Surrogate-model predictions for known or invented materials

| Compound | Theory | Remark | Result |
|---|---|---|---|
| Rh in the Pt matrix (T = 550 K) | ML-DFT (r2SCAN) | - | grain boundary segregation free energy 0.07 eV |
| a-HfO2–B2O3–SiO2 (73.1 mol% HfO2, 19.8 mol% B2O3, 7.2 mol% SiO2) | ML-r²SCAN+rVV10 | a learned potential made the glass | ΔE_f -3.33 eV atom⁻¹ |